Estimates from a network trained on simulations for materials that may not exist (not calculations):

We ran ML-r2SCAN+rVV10 on BeSn2As2 in P63/mmc and found that its estimated energy gap is 0.00 eV.

When monolayer h-BN on VN(100) is calculated with ML-r2SCAN+rVV10, the unrelaxed work of separation W_sep is 0.41 J/m².